{"formula": "ordered Y₂Se₀.₅Te₂.₅", "sg": "C2/m, #12", "xc": "ML-DFT-HSE06", "predicted band gap [eV]": 0.2}
{"formula": "MgBe₂N₂ (101̄1) [P3̄m1] on GaAs (110) [F4̄3m]", "xc": "ML-r2SCAN+rVV10 with HSE06 band edges", "valence offset (film less substrate) [eV]": -0.2}
{"formula": "P (010) [Cmce] on Si₃N₄ (112̄0) [P6₃/m]", "xc": "ML-r2SCAN+rVV10 with HSE06 band edges", "valence offset (film less substrate) [eV]": 2.4}
{"formula": "glassy Si–Zr–Ti–O (17.3 at.% Si, 9 at.% Zr, 7 at.% Ti and 66.7 at.% O)", "xc": "ML-DFT-r2SCAN", "remark": "a learned potential made the glass", "static dielectric constant": 10}
{"formula": "glassy Ga–Ta–O (35.1 at.% Ga, 3.5 at.% Ta and 61.4 at.% O)", "xc": "an ML model of a learned potential", "density [g/cm³]": 4.7}
{"formula": "amorphous Si90Y6B4 oxynitride with 48% N", "xc": "ML-r2SCAN+rVV10", "remark": "a learned potential made the glass", "density [g/cm³]": 2.8}
{"formula": "thallium tantalum selenide", "sg": "I4̄3m, #217", "case": "(110) surface plane, from the bulk band edges", "xc": "ML-DFT-r2SCAN", "ionization energy [eV]": 5.3}
{"formula": "I4/mmm Ca4Sb2O(001) on I-42d CuGaS2(101)", "xc": "ML-r2SCAN+rVV10 with HSE06 band edges", "valence offset (film less substrate) [eV]": 1.0}
{"formula": "glassy Ti–La–Al–O (17.9 at.% Ti, 13.5 at.% La, 5.1 at.% Al and 63.6 at.% O)", "xc": "ML-r2SCAN+rVV10", "remark": "a learned potential made the glass", "formation energy [eV/atom]": -3.5}
{"formula": "glassy GeTeSe (atomic ratio Ge:Te:Se = 37:35:28)", "xc": "ML-DFT-r2SCAN", "remark": "a learned potential made the glass", "static dielectric constant": 18}
{"formula": "Ho₄S₃Br", "sg": "P6₃/mmc, #194", "xc": "ML-DFT-r2SCAN", "formation energy [eV/atom]": -2.0}
{"formula": "LaCu₂Ag", "sg": "Cmcm, #63", "case": "neutral missing Cu atom (v_Cu), Cu-rich conditions", "xc": "ML-DFT-r2SCAN", "formation energy [eV]": 0.5}